Estimated by a model fitted to DFT

With surrogate r2SCAN, we obtain for Pd migration by the interstitial mechanism in TiO2 in I41/amd (anatase, charge +4) a migration barrier of 1.57 eV.

With ML-estimated HSE06, we obtain for diffusion of the Li$_{C}$-V$_{C}$ complex in hexagonal silicon carbide in P6$_{3}$mc (4H, 1+ charge state) a migration barrier of 4.23 eV.

With ML-predicted r2SCAN, we obtain for diffusion of the Li$_{Y}$-V$_{Y}$ complex in cubic yttrium oxide in Ia$\bar{3}$ (bixbyite, 5- charge state) a migration barrier of 1.86 eV.

With ML-estimated r2SCAN, we obtain for Mo migration by the interstitial mechanism in Al2O3 in C2/m (θ-phase, charge +1) a migration barrier of 0.61 eV.

Calculations on diffusion of interstitial Cd in monoclinic hafnium oxide in P2$_{1}$/c (monoclinic, neutral charge state) with ML-estimated r2SCAN yield a migration barrier of 2.19 eV.

Calculations on diffusion of interstitial Pt in cubic calcium fluoride in Fm$\bar{3}$m (fluorite-type, 2+ charge state) with estimated HSE06 yield a migration barrier of 2.11 eV.

With estimated r2SCAN, we obtain for diffusion of interstitial Pt in magnesium oxide (1+ charge state) a migration barrier of 0.66 eV.

Calculations on diffusion of interstitial W in cubic indium oxide in Ia$\bar{3}$ (bixbyite, 2+ charge state) with ML-predicted r2SCAN yield a migration barrier of 1.83 eV.

With ML-estimated r2SCAN, we obtain for diffusion of interstitial Ni in tetragonal zirconia in P4$_{2}$/nmc (tetragonal, 1+ charge state) a migration barrier of 1.72 eV.